These calculated values have been blurred a little, so none is exact.

Approximate HSE predicts the metastable (2+/+) CTL below the CBM for Cl on Te's site next to a vacancy of Te in zinc-blende CdTe (F-43m) (remark: the host may rearrange around Cl_Te–v_Te(+1)) to be about 0.92 eV.
With the approximate HSE functional, the metastable (2−/3−) CTL below the CBM for Na on Cd's site next to a vacancy of Cd in zinc-blende CdTe (F-43m) works out to about 0.61 eV.
System: a strontium-site vacancy paired with a magnesium substitutional on titanium in tetragonal SrTiO3 (remark: sensitive to the host's soft mode; the perfect host can distort, which the reference lacks; the host may rearrange around Mg_Ti–v_Sr(0)); functional: approximate HSE; metastable (0/−) CTL below the CBM: about 2.29 eV.
The metastable (+/0) CTL below the CBM for an oxygen substitutional on arsenic paired with a nitrogen substitutional on arsenic in GaAs, according to approximate HSE, is about 0.4 eV.
The metastable (+/0) CTL below the CBM that approximate HSE assigns to hydrogen in an interstitial position paired with an oxygen-site vacancy in HfSiO4 (I41/amd, tetragonal) (remark: the atom fills the vacancy) is about 1.18 eV.
Approximate HSE predicts the metastable (2+/+) CTL below the CBM for P on N's site next to interstitial F in wurtzite GaN (P63mc) to be 2.2 eV.
Based on approximate HSE, the metastable (2+/+) CTL below the CBM for hydrogen in an interstitial position paired with a chlorine substitutional on oxygen in α-Al2O3 is estimated at about 2.0 eV.
In this work, the metastable (0/−) CTL below the CBM for oxygen in an interstitial position paired with hydrogen in an interstitial position in beta-Si3N4 (remark: the host may rearrange around H_i–O_i(-1)) at the approximate HSE level is 4.6 eV.
The metastable (0/−) CTL below the CBM for a gallium-site vacancy paired with a magnesium substitutional on gallium in GaAs (remark: Mg_Ga–v_Ga(0) can rearrange into a lower defect; the host may rearrange around Mg_Ga–v_Ga(0); Mg_Ga–v_Ga can rearrange into a lower defect), according to approximate HSE, is about 0.78 eV.
As for La on Hf's site next to Sc on Hf's site in HfZrO4 (Pc, an ordered alloy), the metastable (−/2−) CTL below the CBM with approximate HSE comes out at 4.81 eV.
Result for Be on B's site next to interstitial H in cubic BAs (F-43m), approximate HSE level, metastable (−/2−) CTL below the CBM: about 0.3 eV.
Property: metastable (2+/+) CTL below the CBM; system: an oxygen-site vacancy paired with a fluorine substitutional on oxygen in Si2N2O (Cmc21, orthorhombic); approximate HSE value: 6.30 eV.
In approximate HSE, the metastable (2+/+) CTL below the CBM associated with a carbon substitutional on oxygen paired with an aluminum substitutional on hafnium in HfZrO4 (Pc, monoclinic, an ordered alloy) is about 2.0 eV.
We consider Ca on Zr's site next to Ge on Zr's site in monoclinic ZrO2 (P21/c), for which the approximate HSE metastable (2−/3−) CTL below the CBM is 1.37 eV.
For reference, the approximate HSE metastable (+/0) CTL below the CBM for W on Hf's site next to a vacancy of Hf in HfZrO4 (Pc, an ordered alloy) (remark: the host may rearrange around W_Hf–v_Hf(+1); W_Hf–v_Hf can rearrange into a lower defect; a level of W_Hf–v_Hf may be missing) is about 4.0 eV.
Result for a vacancy of O next to a vacancy of O in β-Ga2O3 (C2/m) (remark: v_O–v_O(+4) has rearranged away from the named sites), approximate HSE level, metastable (4+/3+) CTL below the CBM: about 1.62 eV.
For an oxygen-site vacancy paired with a silicon substitutional on zirconium in monoclinic ZrO2, the approximate HSE metastable (+/0) CTL below the CBM is 1.22 eV.
For a system consisting of a zinc substitutional on tin paired with a nitrogen substitutional on oxygen in rutile SnO2 (remark: N_O–Zn_Sn(+5) may not be converged), the approximate HSE metastable (5+/4+) CTL below the CBM is 1.58 eV.
